{"formula": "CsLi3V4F24", "sg": "C2221", "xc": "ML-r2SCAN shifted to the HSE06 gap", "onset of direct absorption at 10 per μm [eV]": 5.04}
{"formula": "Ba2CaSb2", "sg": "Ibam", "xc": "ML-r2SCAN+rVV10 shifted to the HSE06 gap", "onset of direct absorption at 10 per μm [eV]": 2.01}
{"formula": "KBa2AmO6", "sg": "Fm-3m", "xc": "ML-r2SCAN shifted to the HSE06 gap + SOC", "onset of direct absorption at 10 per μm [eV]": 4.34}
{"formula": "Cs2UO2Cl4 (caesium uranyl chloride)", "sg": "C2/m", "xc": "ML-r2SCAN shifted to the HSE06 gap + SOC", "onset of direct absorption at 10 per μm [eV]": 4.76}
{"formula": "SrCaTi2N4", "sg": "Pnma", "xc": "ML-r2SCAN shifted to the HSE06 gap", "onset of direct absorption at 10 per μm [eV]": 2.88}
{"formula": "Mg4Te3Se", "sg": "P-4m2", "xc": "ML-r2SCAN shifted to the HSE06 gap", "onset of direct absorption at 10 per μm [eV]": 4.20}
{"formula": "RbCaCoF7", "sg": "P21/c", "xc": "ML-r2SCAN+U shifted to the HSE06 gap", "onset of direct absorption at 10 per μm [eV]": 4.40}
{"formula": "Na4ReO5", "sg": "P-1", "xc": "ML-r2SCAN shifted to the HSE06 gap", "onset of direct absorption at 10 per μm [eV]": 2.02}
{"formula": "CaNiOS", "sg": "P4/nmm", "xc": "ML-r2SCAN shifted to the HSE06 gap", "onset of direct absorption at 10 per μm [eV]": 3.24}
{"formula": "BaMn5O9", "sg": "P-1", "xc": "ML-r2SCAN+U shifted to the HSE06 gap", "onset of direct absorption at 10 per μm [eV]": 2.21}
{"formula": "LiBe2PH2", "sg": "P21/m", "xc": "ML-r2SCAN shifted to the HSE06 gap", "onset of direct absorption at 10 per μm [eV]": 4.59}
{"formula": "Cs2TiI6", "sg": "Fm-3m", "xc": "ML-r2SCAN+rVV10 shifted to the HSE06 gap", "onset of direct absorption at 10 per μm [eV]": 2.10}
{"formula": "Na2Li2NbCrO6", "sg": "C2", "xc": "ML-r2SCAN+U shifted to the HSE06 gap", "onset of direct absorption at 10 per μm [eV]": 4.96}
{"formula": "Ca2CuSO6", "sg": "C2/m", "xc": "ML-r2SCAN shifted to the HSE06 gap", "onset of direct absorption at 10 per μm [eV]": 4.04}
{"formula": "Bi2WTe6O18", "sg": "P3c1", "xc": "ML-r2SCAN+rVV10 shifted to the HSE06 gap", "onset of direct absorption at 10 per μm [eV]": 4.19}
{"formula": "Rb2SrThS4", "sg": "P2/m", "xc": "ML-r2SCAN+rVV10 shifted to the HSE06 gap", "onset of direct absorption at 10 per μm [eV]": 4.12}